These notes report only estimates from a machine-learned model of what the named methods would give, not calculations or measurements. Some random noise has been added.

ML-predicted DFT (r2SCAN) predicts the segregation energy (negative when the best interface site is more stable than a site inside the semiconductor) for one chlorine atom in an interstitial position at the junction of YIr and Si(100) (remark: an idealized interface) to be -3.4 eV.
Turning to the RhSi/Si(110) interface with substitutional boron (remark: an idealized interface), the ML-predicted DFT (r2SCAN) segregation energy (dopant energy at the best interface site minus that inside the semiconductor) amounts to -0.53 eV.
In this work, the segregation energy (dopant energy at the best interface site minus that inside the semiconductor) for an interstitial niobium atom at the plane of contact between Os (hcp) and Ge(110) (remark: an idealized interface) at the ML-predicted DFT (r2SCAN) level is -3.43 eV.
For the complex formed by a Co-on-In substitution and a La-on-In substitution in InP (indium phosphide), the binding energy (positive if they attract) (between neutral defects) at the ML-predicted hybrid DFT (HSE06) level of theory is 0.5 eV.
If ML-predicted DFT (r2SCAN) is used for the Pt(111)/Pt-ended PtCoO$_{2}$(0001) interface with an amount of hydrogen equivalent to 3/4 ML (remark: not checked against measurements), the resulting relaxed work of separation (impurity left on the energetically preferred surface) is about 2.0 J m-2.
The table lists the ML-predicted hybrid DFT (HSE06) pair binding energy for neutral pair from neutral constituents (energy released on pairing) for Se on the Ge site adjacent to interstitial Pt in zinc-blende Si₀.₅Ge₀.₅ (chemically ordered alloy) as about 1.45 eV.
ML-predicted hybrid DFT (HSE06) puts the binding energy Eb for neutral defects (positive means attraction) for a fluorine–sulfur defect pair (F(O)–S(O)) in anatase TiO2 at 0.5 eV.
Result for an extra tungsten atom between lattice sites at the interface of Ru$_{2}$Si on SiGe(110) (remark: an idealized interface), ML-predicted DFT (r2SCAN) level, interfacial segregation energy: -2.54 eV.
The ML-predicted hybrid DFT (HSE06) prediction for the binding energy of the complex (positive means attraction) for neutral defects of the Al-Fe pair (Al$_{\mathrm{i}}$–Fe$_{\mathrm{i}}$) in CuAu-I ordered In$_{0.5}$Ga$_{0.5}$As (P-4m2, #115, chemically ordered alloy) is about 1.06 eV.
For a system consisting of the Sb(0001)/baddeleyite-type HfO$_{2}$(-111) boundary decorated with 9.2 boron atoms per square nanometre (remark: not checked against measurements), the ML-predicted DFT (r2SCAN) impurity-modified work of separation is about 0.10 J m-2.
